These calculated values have been blurred a little, so none is exact.

Within approximate HSE06, the impurity energy at the interface relative to the Si interior for interstitial Li at the Ge/Si(001) interface (at a coverage of 1.69 × 10¹⁴ atoms cm⁻²) comes to -0.04 eV.
Approximate r2SCAN impurity energy at the interface relative to the Si interior for interstitial F at the Ge/Si(001) interface (at a coverage of 0.84 × 10¹⁴ atoms cm⁻²): -0.3 eV.
Question: For bismuth substituted for nitrogen at the interface of In0.25Ga0.75N grown on GaN(0001) (at a coverage of 2.85 × 10¹⁴ atoms cm⁻²), what is the segregation energy from bulk GaN in approximate HSE06? Answer: -0.65 eV.
If you need the segregation energy from bulk Si0.5Ge0.5 for bismuth replacing germanium or silicon at the interface of Si0.5Ge0.5 grown on (001)-oriented germanium (at a coverage of 1.55 × 10¹⁴ atoms cm⁻²) (remark: the alloy is an ordered stand-in), approximate r2SCAN gives 0.1 eV.
For the segregation energy from bulk Si0.75Ge0.25 of interstitial O at the Si/Si0.75Ge0.25(001) interface (at a coverage of 0.83 × 10¹⁴ atoms cm⁻²) (remark: the alloy is an ordered stand-in; a nearly equal site gives another shift), approximate r2SCAN yields 0.1 eV.
The table lists the approximate r2SCAN segregation energy from bulk In0.5Al0.5As for Si in place of Al, Ga or In at the interface of In0.5Al0.5As on In0.5Ga0.5As(001) (0.72×10¹⁴ per cm²) as -0.27 eV.
Question: For carbon substituted for arsenic at the interface of Al0.5Ga0.5As grown on GaAs(001) (at a coverage of 1.56 × 10¹⁴ atoms cm⁻²), what is the segregation energy from bulk Al0.5Ga0.5As in approximate HSE06? Answer: 0.0 eV.
As for S in place of As at the interface of In0.25Ga0.75As on GaAs(001) (0.78×10¹⁴ per cm²), the segregation energy from bulk In0.25Ga0.75As with approximate r2SCAN comes out at about 0.02 eV.
The table lists the approximate r2SCAN segregation energy from bulk Al0.25Ga0.75N for Fe in place of Al or Ga at the interface of Al0.25Ga0.75N on GaN(0001) (2.85×10¹⁴ per cm²) as -0.01 eV.
The approximate r2SCAN result for the impurity energy at the interface relative to the Ge interior of Mg in place of Ge or Si at the interface of Ge on Si0.25Ge0.75(001) (0.79×10¹⁴ per cm²) (remark: the alloy is an ordered stand-in) is 0.0 eV.
This section concerns the Si0.75Ge0.25/Si(001) heterojunction with O incorporated interstitially at the interface (at a coverage of 1.69 × 10¹⁴ atoms cm⁻²) (remark: the alloy is an ordered stand-in; a nearly equal site gives another shift), whose segregation energy from bulk Si0.75Ge0.25 in approximate HSE06 is about -0.02 eV.
Checked the approximate r2SCAN impurity energy at the interface relative to the Si interior for H as an interstitial at the interface of Ge on Si(110) (1.59×10¹⁴ per cm²) and got about 0.04 eV.
What does approximate HSE06 give for the segregation energy from bulk Si0.5Ge0.5 of the Si0.5Ge0.5/Ge(001) heterojunction with Na incorporated interstitially at the interface (at a coverage of 1.55 × 10¹⁴ atoms cm⁻²) (remark: the alloy is an ordered stand-in)? -0.04 eV.
For Al_Ge or Al_Si at the Si0.5Ge0.5/Si(111) interface (at a coverage of 1.95 × 10¹⁴ atoms cm⁻²) (remark: the alloy is an ordered stand-in), the impurity energy at the interface relative to the Si interior at the approximate r2SCAN level of theory is about -0.25 eV.
For B in place of Ge or Si at the interface of Ge on Si(110) (0.8×10¹⁴ per cm²), the impurity energy at the interface relative to the Si interior expected from approximate r2SCAN is -0.3 eV.
